Estimated by a model fitted to DFT

VN(110)/Ba(110) interface | estimated r2SCAN+rVV10 (remark: this method has passed no lab check, and failed one on pairs that react) | ideal work of separation: 2.27 J/m²
P42/mnm SnO2(110) on P63mc AlN(10-10) | estimated r2SCAN+rVV10 | ideal work of separation: 1.82 J/m²
K$_{2}$PdCl$_{6}$(110) (Fm$\bar{3}$m) with an AlAs(110) (F$\bar{4}$3m) overlayer | estimated r2SCAN+rVV10 | ideal work of separation: 0.81 J/m²
Sr$_{3}$P$_{4}$(010) (Fdd2) with an AuZn(111) (Pm$\bar{3}$m) overlayer | estimated r2SCAN+rVV10 (remark: this method failed a lab check: work of separation) | ideal work of separation: 1.36 J/m²
YH$_{2}$(111) (Fm$\bar{3}$m) with a Ti$_{2}$C(111) (Fd$\bar{3}$m) overlayer | estimated r2SCAN+rVV10 | ideal work of separation: 2.68 J/m²
Fm-3m PtIn2(111) on P4/mmm MnAl(001) | estimated r2SCAN+rVV10 | ideal work of separation: 2.26 J/m²
Li$_{3}$PO$_{4}$(110)/Tl(0001) interface | estimated r2SCAN+rVV10 (remark: this method failed a lab check: a work of adhesion's change between two substrates) | ideal work of separation: 0.34 J/m²
LaLuO$_{3}$(001) (Pnma) with a PdCoO$_{2}$(01$\bar{1}$2) (R$\bar{3}$m) overlayer | estimated r2SCAN+rVV10 (remark: this method failed a lab check: work of separation) | ideal work of separation: 1.89 J/m²
Nb$_{3}$Te(110) (Pm$\bar{3}$n) with a HoTl(110) (Pm$\bar{3}$m) overlayer | estimated r2SCAN+rVV10 | ideal work of separation: 3.18 J/m²
C2/m NbAs2(20-1) on Pnma CaH2(100) | estimated r2SCAN+rVV10 (remark: this method failed a lab check: work of separation) | ideal work of separation: 1.51 J/m²
PbSe(110) (Fm$\bar{3}$m) with an In(110) (I4/mmm) overlayer | estimated r2SCAN+rVV10 (remark: this method failed a lab check: work of separation) | ideal work of separation: 0.63 J/m²
CuAu(101) on HfSiO4(101) (zircon structure) | estimated r2SCAN+rVV10 (remark: this method failed a lab check: a work of adhesion's change between two substrates) | ideal work of separation: 0.99 J/m²
C2/m NbAs2(10-1) on Cmcm Nb2B3(111) | estimated r2SCAN+rVV10 | ideal work of separation: 2.17 J/m²
TiSi$_{2}$(010) (Cmcm) with a LaPd$_{3}$(100) (Pm$\bar{3}$m) overlayer | estimated r2SCAN+rVV10 | ideal work of separation: 3.7 J/m²
BaH$_{2}$(001) (Pnma) with a C(0001) (P6$_{3}$/mmc) overlayer | estimated r2SCAN+rVV10 (remark: this method failed a lab check: work of separation) | ideal work of separation: 0.42 J/m²
Ti$_{6}$O(0001) (P$\bar{3}$1c) with a NdMg$_{2}$(111) (Fd$\bar{3}$m) overlayer | estimated r2SCAN+rVV10 | ideal work of separation: 2.81 J/m²
RhSi(001)/Bi(0001) interface | estimated r2SCAN+rVV10 (remark: this method has passed no lab check, and failed one on pairs that react) | ideal work of separation: 0.97 J/m²
Fm-3m TaC(100) on I-4 Cu2ZnSnSe4(100) | estimated r2SCAN+rVV10 (remark: this method failed a lab check: work of separation) | ideal work of separation: 0.91 J/m²
CaSO$_{4}$(010) (Cmcm) with a Rh(111) (Fm$\bar{3}$m) overlayer | estimated r2SCAN+rVV10 (remark: this method failed a lab check: work of separation) | ideal work of separation: 0.45 J/m²
Pnma ThS2(011) on R-3c GaF3(10-14) | estimated r2SCAN+rVV10 | ideal work of separation: 1.61 J/m²
P63/mcm Nb5N6(0001) on F-43m BN(111)A | estimated r2SCAN+rVV10 (remark: this method failed a lab check: work of separation) | ideal work of separation: 3.69 J/m²
ScVO$_{4}$(101) (I4$_{1}$/amd) with a SiGe(110) (F$\bar{4}$3m) overlayer | estimated r2SCAN+rVV10 | ideal work of separation: 0.88 J/m²
La$_{2}$BiO$_{2}$(103) (I4/mmm) with a TaB(010) (Cmcm) overlayer | estimated r2SCAN+rVV10 | ideal work of separation: 2.61 J/m²
Ca$_{5}$P$_{3}$O$_{12}$F(11$\bar{2}$0) (P6$_{3}$/m) with a TaP(001) (I4$_{1}$md) overlayer | estimated r2SCAN+rVV10 (remark: this method failed a lab check: work of separation) | ideal work of separation: 1.48 J/m²